Properties predicted by machine learning for known or invented materials (not calculations):

Formula & Space group & Theory & Remark & Highest-frequency Γ mode without LO–TO splitting [cm-1] \\
\hline
triclinic BaZnHfSe₄ & P1 & ML-r²SCAN+rVV10 & without LO-TO splitting & 260 \\
monoclinic Ba₃MoO₆ & C2/m & ML-r2SCAN & without LO-TO splitting & 754 \\
ZrGe11N16 & Pm & ML-r2SCAN & without LO-TO splitting & 933 \\
orthorhombic BaSn & Cmcm & ML-r2SCAN & without LO-TO splitting & 137 \\
Sr5Fe4Te11 & Pmn21 & ML-r²SCAN+rVV10 & without LO-TO splitting & 244 \\
monoclinic SrBeAu₂S₄O₂₂ & P2₁/c & ML-r2SCAN & without LO-TO splitting & 1359 \\
tetragonal CuAgSiS₄ & I4̄ & ML-r2SCAN & without LO-TO splitting & 501 \\
trigonal BaIrBiO₆ & P312 & ML-r2SCAN & without LO-TO splitting & 647 \\
tetragonal Ag₂ScInS₄ & I4̄ & ML-r2SCAN & without LO-TO splitting & 358 \\
Cs2Li2ThS4 & C2/m & ML-r²SCAN+rVV10 & without LO-TO splitting & 406 \\
CsTiBr3 & C2/m & ML-r²SCAN+U+rVV10 & without LO-TO splitting & 248 \\
orthorhombic RbTiOF₃ & Cmc2₁ & ML-r²SCANh & without LO-TO splitting & 878 \\
orthorhombic Cs₃ReTc₂O₁₂ & Pmc2₁ & ML-r²SCANh & without LO-TO splitting & 1010 \\
cubic CsP₅S₈ & F4̄3m & ML-r2SCAN & without LO-TO splitting & 548 \\
monoclinic CaIn₃B₃O₁₂ & Pc & ML-r2SCAN & without LO-TO splitting & 1390 \\
rhombohedral Be₂La₃CrS₈ & R3̄m & ML-r2SCAN & without LO-TO splitting & 508 \\
trigonal YCoTeO₆ & P3̄1c & ML-r²SCAN+U & without LO-TO splitting & 747 \\
orthorhombic Ba₅Ga₃Bi₃W₃S₄O₁₉ & Cmm2 & ML-r2SCAN & without LO-TO splitting & 920 \\
hexagonal CaCdSe₂ & P6₃/mmc & ML-r2SCAN & without LO-TO splitting & 240 \\
rhombohedral CsInAsSe & R3m & ML-r²SCAN+rVV10 & without LO-TO splitting & 230 \\
orthorhombic La₂Te₃ & Pnma & ML-r²SCAN+rVV10 & without LO-TO splitting & 164 \\
orthorhombic BeV₄O₁₀ & Amm2 & ML-r²SCAN+U & without LO-TO splitting & 1129 \\
tetragonal LaFeN₂ & I4̄2d & ML-HSE06 & without LO-TO splitting & 681 \\
orthorhombic Mg₂SiO₄ & Pnma & ML-r²SCAN+U & without LO-TO splitting & 988 \\
hexagonal HfTa₆Ge₆ & P6/mmm & ML-r2SCAN & without LO-TO splitting & 293 \\
SrGa2Te4 & I422 & ML-r²SCAN+rVV10 & without LO-TO splitting & 233 \\
rhombohedral HgSr₄Te₅ & R3m & ML-r²SCAN+rVV10 & without LO-TO splitting & 148 \\
monoclinic BiYO₄ & P2/c & ML-r2SCAN & without LO-TO splitting & 653 \\
monoclinic SrAlInS₂O₂ & C2 & ML-r2SCAN & without LO-TO splitting & 770 \\
triclinic Pb₃Zn₃(TeO₆)(PO₄)₂ & P1̄ & ML-r2SCAN & without LO-TO splitting & 1044 \\
triclinic K₂Ca₄Nb₂ZnSiO₁₃ & P1̄ & ML-r2SCAN & without LO-TO splitting & 951 \\
cubic Sr₈TaNb₃Cr₄O₂₄ & Fm3̄m & ML-r²SCAN+U & without LO-TO splitting & 877 \\